ML estimates.

1. In4GaMg4 (P42mc, #105): ML-DFT (r2SCAN) stiffness matrix element C11 62 GPa
2. Li2Si18O4F12 (C2/c, #15): ML-DFT (r2SCAN) density 2.20 g cm⁻³
3. Ca5As3F (I4/mcm, #140): ML-DFT (r2SCAN) electronic polarizability 35.3 Å³ per formula unit
4. C14H7CuO8 (P-1): ML-r2SCAN with spin–orbit coupling bandgap (r2SCAN, SOC included) 1.60 eV
5. YMg15 (Imma): ML-DFT (r2SCAN) unscreened plasma energy (minimum over polarisation directions) 3.69 eV
6. Pb3Na4F10 (C2/c, #15): ML-DFT (r2SCAN) bandgap calculated with spin–orbit coupling (SOC) 4.39 eV
7. AlGa2As3 (I-4m2, #119): ML-r2SCAN and r2SCAN+rVV10 lattice contribution to the permittivity ε_latt 1.84
8. AcAsSe3 (R-3): ML-r2SCAN+rVV10 atomic volume 30.3 Å^3/atom
9. PtAg4 (Pm-3m, #221): ML-DFT (r2SCAN) lowest plasmon energy 15.4 eV
10. TlUGe2O8 (P-3m1, #164): ML-r2SCAN+U energy offset of the next same-spin conduction band 0.05 eV
11. TiFe3Sc3BaO12 (R3, #146): ML-r2SCAN+U spacing between the uppermost valence band and the next one of like spin 0.013 eV
12. Te2GeO4 (Pnma, #62): ML-r2SCAN+U and HSE06 lattice contribution to the permittivity ε_latt 8.6
13. CrCaSiO5 (C2/c, #15): ML-r2SCAN+U shifted to the HSE06 gap double refraction for 589 nm light 1.24
14. Bi3AlIn2 (Im-3m, #229): ML-r2SCAN+rVV10 T_vis of a 10 nm film 13.9 %
15. TcMoZr2 (Fm-3m, #225): ML-DFT (r2SCAN) total magnetic moment per atom 0.000 μB per atom
16. lithium nitridotungstate (Li6WN4) (P42/nmc, #137): ML-r2SCAN with spin–orbit coupling conduction-band spin splitting 0.0 meV
17. IrCs3Br6 (P21/c, #14): ML-r2SCAN+rVV10 density 4.78 g cm⁻³
18. Cd(0001) deposited on orthorhombic perovskite-type LaGaO3(100): ML-r2SCAN+rVV10 (remark: this method failed a lab check) metal–substrate work of adhesion Wa (not exceeding 2σ_metal) 0.65 J m⁻²
19. Ra2ThO4 (Pbam): ML-r2SCAN with spin–orbit coupling energy separation of the spin-split valence bands 0.00 meV
20. Na2CaZrSi2O7F2 (P21/c): ML-r2SCAN with spin–orbit coupling conduction-band spin splitting 0.0 meV
21. PtScP (Pnma, #62): ML-DFT (r2SCAN) stiffness matrix element C33 287 GPa
22. Ga3NiCo2Hf3 (P-62m, #189): ML-DFT (r2SCAN) asymptotic Curie temperature 111 K
23. In2BrCl (Pmc21, #26), at 300 K: ML-r2SCAN+rVV10 tunnelling contribution as a percentage of thermal conductivity 25.2
24. NiAgLa (C2/m, #12): ML-DFT (r2SCAN) ε″(633 nm) 18.6